Estimates, from a fitted model

Columns: ML-estimated average volume per atom [Å³]; ML-estimated shear modulus [gigapascals]; ML-estimated volume modulus [GPa]; ML-estimated Young's modulus [GPa]; ML-estimated formation enthalpy [eV/atom]
Br4Sb 36, 4.82, 9.5, 12.6, -0.54
Fe₂BP₃S₁₂ 21, 14.9, 24.9, 38.0, -0.43
TlTa₃ 18.6, 55, 171, 150, 0.09
Li₄CoTiC₈N₈F₃ 13.8, 15.6, 26.2, 38.6, -0.66
SbSiBr₄NO 29, 6.6, 12.0, 16.6, -0.89
NaTi₂FeO₆ 10.8, 71, 158, 181, -2.74
Ni₀.₉₄Zn₀.₀₆ 11.0, 81, 184, 213, -0.04
Cs₂B₁₀H₆O₁₉ 11.7, 15.9, 24.2, 39.2, -2.26
MnAgSe2O6 13.8, 22.5, 47.5, 57, -1.08
LaAgSeO 19.8, 34.4, 73, 88, -2.19
KEr₂Tl₃Se₅ [Cmcm, no. 63] 29, 19.1, 33.1, 48.2, -1.32
EuAlAu 23, 28.9, 62, 74, -0.72
Ta₃Pd 17.2, 92, 231, 252, -0.19
MnV₆GaIr₂ 13.7, 95, 211, 247, -0.38
BaErGaAg₂S₅ 23, 25.6, 55, 66, -1.37
F9NaO3SSi4 15.7, 13.4, 21.1, 32.3, -3.11
K₂NaAsO₄ 16.1, 18.3, 38.9, 46.0, -2.00
Ga₆H₄Br₅Mo₂Ru₄ 17.5, 24.1, 45.3, 62, -0.45
K2Cd(SO3)2 15.6, 18.7, 37.5, 47.3, -1.76
Ca₀.₉₈Yb₀.₀₂CdGe 23, 35.8, 57, 84, -0.50
LiSnV₂ 15.3, 55, 108, 136, -0.18
Si₆GeS₁₅H₂ 23, 10.9, 17.4, 27.9, -0.70
Cd(AgSe)₂ [I4₁/amd, no. 141] 22, 16.3, 57, 44.3, -0.34
ZrI4 41, 6.7, 11.1, 17.2, -1.01